ML-r2SCAN meta-GGA predicts that SrCa6TaNiPd5 (space group I4/mmm) has a plasma frequency of 2.77 eV.

ML-r2SCAN meta-GGA gives PdRu3Sc4 (space group Pmmm) a plasma frequency of 5.65 eV.

ML-r2SCAN meta-GGA gives CeGe2Ir2 (space group P4/nmm) a plasma frequency of 2.98 eV.

ML-r2SCAN meta-GGA gives In7Sn (space group Fm-3m) a plasma frequency of 8.90 eV.

ML-r2SCAN meta-GGA predicts that FeSrY3 (space group Pm-3m) has a plasma frequency of 2.29 eV.

ML-r2SCAN meta-GGA gives Ca6GaIn (space group I4/mmm) a plasma frequency of 3.85 eV.

ML-r2SCAN meta-GGA gives Sc3Ag4Al4 (space group Immm) a plasma frequency of 3.85 eV.

ML-r2SCAN meta-GGA predicts that CrCuO6Te (space group Pnn2) has a plasma frequency of 0.79 eV.

ML-r2SCAN meta-GGA gives La3IrAl3Sn2 (space group P4mm) a plasma frequency of 2.58 eV.

ML-r2SCAN meta-GGA predicts that Al2Au3N7 (space group Fmmm) has a plasma frequency of 2.04 eV.

ML-r2SCAN meta-GGA gives Ba3YIn2O4 (space group P-42m) a plasma frequency of 2.55 eV.

ML-r2SCAN meta-GGA predicts that Au3RhTi8 (space group P4/mmm) has a plasma frequency of 3.51 eV.

ML-r2SCAN meta-GGA predicts that LaRu4Sc (space group F-43m) has a plasma frequency of 3.78 eV.

ML-r2SCAN meta-GGA gives CaIn2Rh2 (space group I4/mmm) a plasma frequency of 3.83 eV.

ML-r2SCAN meta-GGA gives Ca2Sn2Zn (space group Ibam) a plasma frequency of 2.37 eV.

ML-r2SCAN meta-GGA predicts that MnPt2Cu (space group I4/mmm) has a plasma frequency of 4.59 eV.

ML-r2SCAN meta-GGA gives HfPd7As2 (space group I4/mmm) a plasma frequency of 3.65 eV.

ML-r2SCAN+rVV10 gives MnPa6Te5 (space group C2/m) a plasma frequency of 1.74 eV.

ML-r2SCAN meta-GGA predicts that Ag3Pd3Sc2 (space group Pmmm) has a plasma frequency of 4.09 eV.

ML-r2SCAN+rVV10 gives AsNiTb (space group P-6m2) a plasma frequency of 3.65 eV.

ML-r2SCAN meta-GGA gives B6Re2Ti5 (space group Cmmm) an unscreened plasma frequency ω_p from the r²SCAN functional of 3.37 eV.

ML-r2SCAN meta-GGA predicts that Pt2Sc (space group Fd-3m) has a plasma frequency of 3.94 eV.

ML-r2SCAN meta-GGA gives AgCa2In (space group Pmma) a plasma frequency of 4.89 eV.

ML-r2SCAN+rVV10 gives Cl3SY3 (space group R-3) a plasma frequency of 1.58 eV.